Neural-network predictions for known or invented materials (not calculations)

We ran ML-r2SCAN + SOC on (NH4)2AgGaF6 (Fm-3m) and found that its valence spin splitting coefficient α is 0.000 eV Å.

We ran ML-r2SCAN + SOC on Cs6BaBr8 (Fm-3m) and found that its valence spin splitting coefficient α is 0.000 eV Å.

When Ba3Al2N4 (C2/c) is calculated with ML-r2SCAN + SOC, the valence spin splitting coefficient α is 0.000 eV Å.

We ran ML-r2SCAN + SOC on K3Ni2HF6 (I4/mmm) and found that its valence spin splitting coefficient α is 0.000 eV Å.

We ran ML-r2SCAN + SOC on Cs2FeCuH6 (P-3m1) and found that its valence spin splitting coefficient α is 0.000 eV Å.

When Cs2CuGaP2 (Ibam) is calculated with ML-r2SCAN + SOC, the valence spin splitting coefficient α is 0.000 eV Å.

When Na2InH4 (P21/c) is calculated with ML-r2SCAN + SOC, the valence spin splitting coefficient α is 0.000 eV Å.

When ErInBr4 (C2/m) is calculated with ML-r2SCAN + SOC, the valence spin splitting coefficient α is 0.000 eV Å.

We ran ML-r2SCAN + SOC on BaAgSeF (P4/nmm) and found that its valence spin splitting coefficient α is 0.000 eV Å.

We ran ML-r2SCAN + SOC on GaSiAsSe (P-6m2) and found that its valence spin splitting coefficient α is 0.106 eV Å.

When YBiF6 (Fm-3m) is calculated with ML-r2SCAN + SOC, the valence spin splitting coefficient α is 0.000 eV Å.

When La2MgZrO6 (P21/c) is calculated with ML-r2SCAN + SOC, the valence spin splitting coefficient α is 0.000 eV Å.

We ran ML-r2SCAN + SOC on Sn3O4F4 (Pbcn) and found that its valence spin splitting coefficient α is 0.000 eV Å.

We ran ML-r2SCAN + SOC on CsNaF2 (I-42d) and found that its valence spin splitting coefficient α is 0.080 eV Å.

We ran ML-r2SCAN + SOC on C14H4O6 (P21/c) and found that its valence spin splitting coefficient α is 0.000 eV Å.

When CH6BeBr3As (Pc) is calculated with ML-r2SCAN + SOC, the valence spin splitting coefficient α is 0.142 eV Å.

When RbNa2Ag3As2 (R-3m) is calculated with ML-r2SCAN + SOC, the valence spin splitting coefficient α is 0.000 eV Å.

When Rb2H2Te (C2/c) is calculated with ML-r2SCAN + SOC, the valence spin splitting coefficient α is 0.000 eV Å.

We ran ML-r2SCAN + SOC on GePbS2F4 (Pnna) and found that its valence spin splitting coefficient α is 0.000 eV Å.

When (NH4)2KGaF6 (Fm-3m) is calculated with ML-r2SCAN + SOC, the valence spin splitting coefficient α is 0.000 eV Å.

We ran ML-r2SCAN + SOC on Ca4Mg17Sn6P22 (R3) and found that its valence spin splitting coefficient α is 0.089 eV Å.

When ScGaBr4 (C2/m) is calculated with ML-r2SCAN + SOC, the valence spin splitting coefficient α is 0.000 eV Å.

We ran ML-r2SCAN + SOC on Rb2SnCl4F2 (C2/m) and found that its valence spin splitting coefficient α is 0.000 eV Å.

We ran ML-r2SCAN + SOC on IrSbS4 (I41/a) and found that its valence spin splitting coefficient α is 0.000 eV Å.

When AgLaW2O8 (P2/c) is calculated with ML-r2SCAN + SOC, the valence spin splitting coefficient α is 0.000 eV Å.

When Li4CuI2Br (P2/m) is calculated with ML-r2SCAN + SOC, the valence spin splitting coefficient α is 0.000 eV Å.

We ran ML-r2SCAN + SOC on C10H24Cl3HgN (P-1) and found that its valence spin splitting coefficient α is 0.000 eV Å.

When Sr3CaTi4O12 (Pm) is calculated with ML-r2SCAN + SOC, the valence spin splitting coefficient α is 0.070 eV Å.

We ran ML-r2SCAN + SOC on CsAg2BrF2 (P21/c) and found that its valence spin splitting coefficient α is 0.000 eV Å.

We ran ML-r2SCAN + SOC on SrHgGeSe4 (Ama2) and found that its valence spin splitting coefficient α is 0.104 eV Å.

We ran ML-r2SCAN + SOC on Lu3Bi(BO3)4 (R3) and found that its valence spin splitting coefficient α is 0.088 eV Å.

When Sr3Zr2Se7 (I4/mmm) is calculated with ML-r2SCAN + SOC, the valence spin splitting coefficient α is 0.000 eV Å.